# ML estimates (not first-principles results)

At the ML-r²SCAN level, amorphous Se82Si9Sn9 (remark: a learned potential made the glass) shows a static relative permittivity of 8.8.

According to ML-r²SCAN, amorphous In22Si33Te45 (remark: a learned potential made the glass) has a static relative permittivity of 16.9.